K$_{2}$Hf$_{3}$O$_{6}$(O$_{2}$) (space group C2/m) by ML-DFT-HSE06 => static dielectric constant 10.0
K2ReF7 (space group C2/c) by ML-DFT-r2SCAN => electron effective mass 39 m_e
Cs3RuO3 (space group Cmcm), Ru migration by the interstitial mechanism, charge: 2, path: the easiest by ML-r2SCAN+rVV10 on a learned potential's paths => migration barrier 0.81 eV
Ba$_{2}$NdZn$_{4}$N$_{5}$ (011) (space group P2/c) by ML-DFT-r2SCAN (remark: 4f levels left out) => ionization potential 2.48 eV
(001) ZnAlS2 surface (space group C2/c) by ML-DFT-r2SCAN => surface energy 0.18 J/m2
Ra$_{3}$CaO$_{4}$ (space group C2/m) by ML-DFT-HSE06 => predicted band gap 3.34 eV
Hf7In3N2 (space group Cmmm), (131) surface by ML-DFT-r2SCAN => work function 3.99 eV
Sm2O3 (space group Ia-3), (111) surface by ML-RPBE => adsorption energy of CH3 by RPBE 1.40 eV
CoAl(110) in contact with KCl(001) by ML-r2SCAN+rVV10 with HSE06 band edges => electron barrier 3.09 eV
interface of Ge with In$_{0.625}$Ga$_{0.375}$As$_{0.125}$P$_{0.875}$, (001) orientation, at the in-plane lattice constant of Si$_{0.25}$Ge$_{0.75}$ by ML-HSE06+SOC (remark: this method failed a lab check) => electron barrier from the first layer into the second -0.03 eV
ZrMnSe (201) (space group Pnma) by ML-DFT-r2SCAN => work function 3.59 eV
ErPt$_{3}$–SiGe(110) interface by ML-DFT-r2SCAN => interface energy -0.16 J/m²